# Values estimated by a neural network

With ML-r²SCAN+U+rVV10 shifted to the HSE06 gap, we obtain for Li5ScCl8 (Iba2) a RI at 589 nm of 1.74.
Calculations on orthorhombic KCa4Tl3I10Br2 (Cmcm, No. 63) with ML-r²SCAN+rVV10 shifted to the HSE06 gap yield a RI at 589 nm of 2.08.
With ML-r²SCAN+rVV10 shifted to the HSE06 gap, we obtain for monoclinic B12H19N3O5 (C2, No. 5) a RI at 589 nm of 1.64.
Calculations on orthorhombic MgTa2O6 (Imm2, No. 44) with ML-r²SCAN shifted to the HSE06 gap yield a RI at 589 nm of 2.16.
With ML-r²SCAN+rVV10 shifted to the HSE06 gap, we obtain for Li2Ca8Zn3As5P3 (P4/mmm) a RI at 589 nm of 3.43.
Calculations on orthorhombic KCuCO3 (Ibca, No. 73) with ML-r²SCAN shifted to the HSE06 gap yield a RI at 589 nm of 1.77.
Calculations on orthorhombic C4H8O8In (Aea2, No. 41) with ML-r²SCAN+U+rVV10 shifted to the HSE06 gap yield a RI at 589 nm of 1.59.
Calculations on CsRbCeTeO6 (R3m) with ML-r²SCAN shifted to the HSE06 gap + spin-orbit coupling yield a RI at 589 nm of 2.05.
With ML-r²SCAN+U shifted to the HSE06 gap, we obtain for tetragonal LiCrGeO4 (P4_322, No. 95) a RI at 589 nm of 1.95.
Calculations on Cs3PtO4 (I4/mmm) with ML-r²SCAN shifted to the HSE06 gap yield a RI at 589 nm of 2.38.
Calculations on orthorhombic BaAg7As71 (Imm2, No. 44) with ML-r²SCAN+rVV10 shifted to the HSE06 gap yield a RI at 589 nm of 4.44.
Calculations on orthorhombic MgSnFeCrO6 (Pna2_1, No. 33) with ML-r²SCAN+U shifted to the HSE06 gap yield a RI at 589 nm of 2.10.
With ML-r²SCAN shifted to the HSE06 gap, we obtain for MgAcReN4 (P21/m) a RI at 589 nm of 2.55.
Calculations on trigonal SnIH (P3m1, No. 156) with ML-r²SCAN+rVV10 shifted to the HSE06 gap yield a RI at 589 nm of 3.07.
Calculations on Mg2InTaN4 (Pmn21) with ML-r²SCAN shifted to the HSE06 gap yield a RI at 589 nm of 2.32.
Calculations on Rb5IBr4 (C2/m) with ML-r²SCAN+rVV10 shifted to the HSE06 gap yield a RI at 589 nm of 1.65.